Formula  Space group  Case  Method  Result
Co (0001) on a monoclinic tungsten trioxide-type WO3 (010) substrate  -  -  ML-r2SCAN+rVV10 with HSE06 band edges  electron barrier -0.05 eV
Rb2KGaH6(10-10) surface  R-3m  from the bulk band edges  ML-r2SCAN  ionization energy 3.35 eV